Formula	Functional	Remark	Electron barrier height [eV]
a-Al0.5P0.5O1.45N0.36/4H-SiC	ML-r2SCAN with hybrid band edges	a learned potential made the glass; this method failed a lab check	2.45
amorphous La0.6Zr0.4O1.7 on InAs	ML-r2SCAN with hybrid band edges	a learned potential made the glass; this method failed a lab check	3.31
a-Si0.6Al0.4N1.2/indium phosphide	ML-r2SCAN with hybrid band edges	a learned potential made the glass; this method failed a lab check	2.28
a-La0.6Al0.4O0.91N0.39/gallium nitride	ML-r2SCAN with hybrid band edges	a learned potential made the glass; this method failed a lab check	1.24
a-Ti0.9Sm0.1O1.95/gallium nitride	ML-r2SCAN with hybrid band edges	a learned potential made the glass; this method failed a lab check; 4f levels left out	0.67
a-Nb0.9Al0.1O2.4/indium antimonide	ML-r2SCAN with hybrid band edges	a learned potential made the glass; this method failed a lab check	1.79
a-Zr0.6Ti0.4O1.22N0.52/gallium nitride	ML-r2SCAN with hybrid band edges	a learned potential made the glass; this method failed a lab check	0.32
a-MgSiO3/gallium nitride	ML-r2SCAN with hybrid band edges	a learned potential made the glass; this method failed a lab check	3.03